ML-r2SCAN+rVV10 predicts that Fe(110) on B-ended TiB2(0001) (aluminium diboride structure) (remark: this method failed a lab check) has an ideal work of separation (W$_{sep}$) of 5.6 J/m^2.
ML-r²SCAN predicts that trigonal Rb$_2$IrF$_6$ (rubidium iridium fluoride) (P$\bar{3}$m1, No. 164) has an electron effective mass of 27 m0.
ML-r²SCAN gives orthorhombic Y-Ni-In compound Y$_3$Ni$_4$In$_4$ (Immm, No. 71) a bulk modulus B$_0$ of 93 GPa.
ML-HSE06 + spin-orbit coupling predicts that the In$_{0.125}$Al$_{0.8125}$Ga$_{0.0625}$P–CdS$_{0.0625}$Se$_{0.9375}$ heterointerface on Zn$_{0.9375}$Cd$_{0.0625}$Se(110) (remark: this method failed a lab check) has a valence band offset E$_v$(In$_{0.125}$Al$_{0.8125}$Ga$_{0.0625}$P) − E$_v$(CdS$_{0.0625}$Se$_{0.9375}$) of -0.1 eV.